Predictions of a model fitted to DFT for possibly hypothetical materials:

[ML-r²SCAN] Hf3Nb10VC3N7 in P-3m1: bulk modulus K = 273 GPa
[ML-r²SCAN] Pt9Ag3B5 in P-62m: bulk modulus K = 206 GPa
[ML-r2SCAN+rVV10] Tl5I6 in C2/m: bulk modulus K = 16.8 GPa
[ML-r2SCAN+U] Be2InO5 in Cmce: bulk modulus K = 140 GPa
[ML-r2SCAN+rVV10] Sr6Ga2Sn9Pt4 in C222: bulk modulus K = 63 GPa
[ML-r²SCAN] WMo6Re2C9 in P-6m2: bulk modulus K = 367 GPa
[ML-r2SCAN+U] K2Pb(SeO4)2 in R-3m: bulk modulus K = 49.6 GPa
[ML-r²SCAN] La2Cu2S5 in P4_2/m: bulk modulus K = 73 GPa
[ML-r²SCAN] V4SiC2S in Pmn2_1: bulk modulus K = 203 GPa
[ML-r2SCAN+rVV10] BeGe2P2 in C2: bulk modulus K = 88 GPa
[ML-r2SCAN+rVV10] Ra5Mg3Sb in Cmmm: bulk modulus K = 15.6 GPa
[ML-r2SCAN+rVV10] TiV2S6 in C2/m: bulk modulus K = 39.6 GPa
[ML-r²SCAN] Na2RhH6 in P-42_1m: bulk modulus K = 30.6 GPa
[ML-r²SCAN] Y2NiRuGa4 in Amm2: bulk modulus K = 102 GPa
[ML-r²SCAN] Mg3Tl2O6 in P2_1/m: bulk modulus K = 124 GPa
[ML-r²SCAN] Zr3Co2Pt in I-42m: bulk modulus K = 145 GPa